Within ML-HSE06, KAgSc2O4 (space group P1) is found to have a predicted band gap of 3.69 eV.
Y₁₁HfTc₂N₁₀ (space group P1̄) was studied in ML-r2SCAN, where its formation energy equals -1.58 eV/atom.
Within ML-r2SCAN+rVV10, quasi-harmonic to first order, Li2As3P3O16 (space group R3) is found to have a mean linear thermal expansion at 300 K by r2SCAN of 6.5 10⁻⁶/K.
Within ML-r2SCAN, melt-quenched amorphous FeTaSiP (atomic ratio Fe:Ta:Si:P = 71:14:7:8) (remark: a learned potential made the glass) is found to have a formation energy of -0.04 eV/atom.
anti-ThCr2Si2-type La₂BiO₂(101) on a rhombohedral B₆As(101̄1) substrate was studied in ML-r2SCAN+rVV10 with HSE06 band edges (remark: this method failed a lab check), where its electron barrier equals 1.39 eV.
glassy GeSiTeSe (atomic ratio Ge:Si:Te:Se = 14:9:25:52) was studied in ML-r2SCAN+D3 (remark: a learned potential made the glass), where its formation energy equals -0.14 eV/atom.
Within ML-r2SCAN, RbTl2PdF5 (space group P-4) is found to have a shear modulus of 9.2 GPa.
Within ML-r2SCAN, Ca₃Mg₁₂HgS₁₆ (space group P1̄) (remark: without LO-TO splitting) is found to have a highest zone-center phonon frequency of 368 cm-1.
The (0001) surface of Al3SbTe2 (space group P3m1) was studied in ML-r2SCAN+rVV10, where its surface energy equals 0.12 J/m2.
Re₄CoAu (space group F4̄3m) was studied in ML-r2SCAN, where its formation energy equals 0.25 eV/atom.
NaCa₃SiS₃(110) surface (space group I4̄3m) (from the bulk band edges) was studied in ML-HSE06, where its ionization energy equals 4.01 eV.
Within ML-r2SCAN, Mg₆AlIn₂Ge₃Ir₁₂ (space group P4/mmm) is found to have a bulk modulus of 203 GPa.